Neural-network predictions (not simulated directly).

Br2I4NbRb [No. 1] by ML-r2SCAN+rVV10 => compression modulus 11 GPa
As3Be2NaZn2 [No. 2] by ML-r2SCAN => compression modulus 59 GPa
Al3LiS14Y6 [No. 143] by ML-r2SCAN+rVV10 => compression modulus 70 GPa
O23Se3U3V2 [No. 5] by ML-r2SCAN+rVV10 => compression modulus 30 GPa
AlBO3 [No. 4] by ML-r2SCAN => compression modulus 148 GPa
NiSnTb [No. 62] by ML-r2SCAN => compression modulus 98 GPa
Cd2IrNiO6 [No. 143] by ML-r2SCAN+U => compression modulus 151 GPa
O3ScZr [No. 5] by ML-r2SCAN => compression modulus 188 GPa
Al5C12Nb16 [No. 51] by ML-r2SCAN => compression modulus 220 GPa
Fe4PdPt3 [Pmmm] by ML-r2SCAN => compression modulus 209 GPa
Ge4S4Si8ThY2 [No. 166] by ML-r2SCAN => compression modulus 79 GPa
CoFeH2 [No. 115] by ML-r2SCAN => compression modulus 163 GPa
Ca5In6La [No. 65] by ML-r2SCAN => compression modulus 39 GPa
Ga3MoSc4 [No. 140] by ML-r2SCAN => compression modulus 94 GPa
As2TeY3 [No. 12] by ML-r2SCAN+rVV10 => compression modulus 78 GPa
Bi3BeCrS7 [P63] by ML-r2SCAN => compression modulus 42 GPa
Ir2PbY2 [No. 127] by ML-r2SCAN => compression modulus 115 GPa
Ca2Cu3P4Zn [No. 115] by ML-r2SCAN => compression modulus 93 GPa
BaSe6Ta2 [No. 162] by ML-r2SCAN+rVV10 => compression modulus 37 GPa
CsInTe2 [R-3m] by ML-r2SCAN+rVV10 => compression modulus 29 GPa
CN17Nb9P3Zn3 [No. 99] by ML-r2SCAN => compression modulus 244 GPa
Rb2LiAsS4 [Fddd] by ML-r2SCAN+rVV10 => compression modulus 18 GPa
Ta2Ag [Fmmm] by ML-r2SCAN => compression modulus 172 GPa
LiTi3Re3O15 [Fddd] by ML-r2SCAN+rVV10 => compression modulus 194 GPa